# Estimates from a network trained on simulations for possibly hypothetical materials

ML-r2SCAN gives Ag₉Ca₈F₃₆Ge₄ in #204 a heat of formation of -2.78 eV/atom.

ML-r2SCAN gives GeRu₃Ta₂ in #123 a heat of formation of -0.33 eV/atom.

ML-r2SCAN+rVV10 predicts that Ag₃H₂₇Pb₂C₂₈I₃O₁₁ in #14 has a heat of formation of -0.34 eV/atom.

ML-r2SCAN+rVV10 predicts that Cd₂KSb₆Ta₃₄ in #12 has a heat of formation of -0.09 eV/atom.